Estimated by a model fitted to DFT

When CoAl(110) on Mo5Si3(101) (W5Si3 structure) is calculated with surrogate r²SCAN+rVV10 (remark: this method has passed no lab check, and failed one on pairs that react), the interfacial cleavage energy is 3.99 J m⁻².
When hexagonal AlB₂ (0001)/hexagonal Hf₃Al₃C₅ (0001) is calculated with surrogate r²SCAN+rVV10, the work of separation (WoS) is 3.12 J m⁻².
We ran surrogate r²SCAN+rVV10 on Pm-3m MgPd(111) on Cmcm ZrTe5(010) and found that its work of separation (WoS) is 1.23 J m⁻².
When orthorhombic Pt₂Ge₃ (201)/fcc Co (100) is calculated with surrogate r²SCAN+rVV10, the work of separation (WoS) is 3.49 J m⁻².
We ran surrogate r²SCAN+rVV10 on orthorhombic Ag₂GeS₃ (110)/monoclinic TaON (111̄) and found that its work of separation (WoS) is 0.88 J m⁻².
When Pmmn Ag3Sn(021) on P63/mmc Ti3Al(10-10) is calculated with surrogate r²SCAN+rVV10, the work of separation (WoS) is 3.14 J m⁻².
When β-Ta₂N (0001)/hcp Os (0001) is calculated with surrogate r²SCAN+rVV10, the work of separation (WoS) is 6.47 J m⁻².
We ran surrogate r²SCAN+rVV10 on antiperovskite Na₃OCl (100)/ferroelectric orthorhombic ZrO₂ (100) and found that its work of separation (WoS) is 1.51 J m⁻².
We ran surrogate r²SCAN+rVV10 on monoclinic TiO (201̄)/orthorhombic NiSi (111) and found that its work of separation (WoS) is 2.74 J m⁻².
When I-42d MgGeAs2(100) on P4mm BaTiO3(110) is calculated with surrogate r²SCAN+rVV10, the work of separation (WoS) is 1.1 J m⁻².
We ran surrogate r²SCAN+rVV10 on orthorhombic Sr₃As₄ (110)/orthorhombic Mg₂SiO₄ (101) and found that its work of separation (WoS) is 1.43 J m⁻².
When P6/mmm LaZn5(11-21) on Pm-3m CoGa(110) is calculated with surrogate r²SCAN+rVV10, the work of separation (WoS) is 2.53 J m⁻².
We ran surrogate r²SCAN+rVV10 on NiAl (110)/molybdenum disilicide-type MoSi₂ (110) (remark: this method has passed no lab check, and failed one on pairs that react) and found that its interfacial cleavage energy is 3.36 J m⁻².
We ran surrogate r²SCAN+rVV10 on Cu3Au-type PaIr₃ (111)/fcc Au (100) and found that its work of separation (WoS) is 3.21 J m⁻².
When tetragonal MnAl (001)/cubic NaBr (100) is calculated with surrogate r²SCAN+rVV10 (remark: this method failed a lab check: work of separation), the work of separation (WoS) is 0.51 J m⁻².
When I4/mmm NbGa3(112) on Pcca BiGaO3(001) is calculated with surrogate r²SCAN+rVV10 (remark: this method failed a lab check: work of separation), the work of separation (WoS) is 1.35 J m⁻².
When WC-type MoP (101̄1)/hexagonal Ho (101̄1) is calculated with surrogate r²SCAN+rVV10, the work of separation (WoS) is 3.46 J m⁻².
We ran surrogate r²SCAN+rVV10 on trigonal BaMg₂Bi₂ (101̄1)/trirutile MgSb₂O₆ (001) and found that its work of separation (WoS) is 2.01 J m⁻².
We ran surrogate r²SCAN+rVV10 on CuZn (110)/matlockite-type BiOCl (001) (remark: this method failed a lab check: a work of adhesion's change between two substrates) and found that its interfacial cleavage energy is 0.3 J m⁻².
We ran surrogate r²SCAN+rVV10 on tetragonal Ta₂Ni (110)/rhombohedral PdCoO₂ (011̄2) and found that its work of separation (WoS) is 4.16 J m⁻².
We ran surrogate r²SCAN+rVV10 on pyrite-type PdAs₂ (100)/orthorhombic PtGe₂ (110) and found that its work of separation (WoS) is 1.45 J m⁻².
When CsCl-type LiTl (111)/fcc Pt (110) is calculated with surrogate r²SCAN+rVV10, the work of separation (WoS) is 3.52 J m⁻².
We ran surrogate r²SCAN+rVV10 on Ca (001)/rutile-type IrO₂ (101) (remark: this method has passed no lab check, and failed one on pairs that react) and found that its interfacial cleavage energy is 3.74 J m⁻².
We ran surrogate r²SCAN+rVV10 on fluorite-type NiSi₂ (110)/orthorhombic ZrGe₂ (021) and found that its work of separation (WoS) is 1.87 J m⁻².
When tetragonal Ta₃B₂ (111)/orthorhombic MgB₄ (001) is calculated with surrogate r²SCAN+rVV10 (remark: this method failed a lab check: work of separation), the work of separation (WoS) is 5.12 J m⁻².
When fcc Pt (111)/anti-ThCr2Si2-type La₂BiO₂ (101) is calculated with surrogate r²SCAN+rVV10, the work of separation (WoS) is 2.43 J m⁻².
We ran surrogate r²SCAN+rVV10 on Cmcm Hf3AlN(001) on C2/m AlNbO4(001) (remark: this method failed a lab check: work of separation) and found that its work of separation (WoS) is 1.75 J m⁻².
When cubic Co₂MnGa (111)/trigonal Nd₂O₂S (0001) is calculated with surrogate r²SCAN+rVV10 (remark: this method failed a lab check: work of separation), the work of separation (WoS) is 2.26 J m⁻².
We ran surrogate r²SCAN+rVV10 on K (110)/Si-terminated W5Si3-type W₅Si₃ (110) (remark: this method has passed no lab check, and failed one on pairs that react) and found that its interfacial cleavage energy is 1.04 J m⁻².
We ran surrogate r²SCAN+rVV10 on Pt(111) on ZrSi(111) (FeB structure) (remark: this method has passed no lab check, and failed one on pairs that react) and found that its interfacial cleavage energy is 4.56 J m⁻².
When orthorhombic BaCl₂ (001)/trigonal AgScSe₂ (101̄2) is calculated with surrogate r²SCAN+rVV10, the work of separation (WoS) is 0.53 J m⁻².
We ran surrogate r²SCAN+rVV10 on P-4m2 HgCdTe2(100) [zincblende (110)] on P4/nmm SrTiN2(001) and found that its work of separation (WoS) is 0.5 J m⁻².